ML-DFT (r2SCAN) gives Fe1 Ir5 Ti4 (space group P4/mmm, tetragonal) a Drude plasma frequency of 4.32 eV.
ML-DFT (r2SCAN) predicts that Ca3 Cu2 In3 (space group P-62m, hexagonal) has a Drude plasma frequency of 5.02 eV.